Task: estimate the ML-r2SCAN result for triclinic Sm$_3$Er$_8$Sc$_{21}$Mn$_4$ in P1, no. 1.
Answer: small-sphere absorption in water over the 400–700 nm range 18.9 μm²/μm³

Task: estimate the ML-r2SCAN with spin–orbit coupling result for tetragonal NaIn$_2$AsSe$_2$ in I$\bar{4}$m2, no. 119.
Answer: spin-splitting parameter α of the conduction band 0.1248 eV Å